These calculated values have been blurred a little, so none is exact

SiC, substitutional Sb on the Si sublattice diffusing with a Si vacancy [+1], 4H, unpaired electrons: 2 by approximate r2SCAN → migration enthalpy (within the (0 0 1) plane) 5.69 eV
Al2O3, H in interstitial configuration in charge state +1, θ-phase by approximate r2SCAN → kinetic barrier to long-range diffusion (along [0 1 0]) 0.49 eV
polar orthorhombic HfO2, Mg interstitial, q = +2 by approximate r2SCAN → migration enthalpy (along [0 0 1]) 2.34 eV
HfSiO4 (space group I41/amd), S_O + V_O complex with charge 0, zircon-type by approximate r2SCAN (remark: At the highest saddle the closed shell isn't the lowest electronic state) → hopping barrier for long-range diffusion (in all three dimensions) 4.38 eV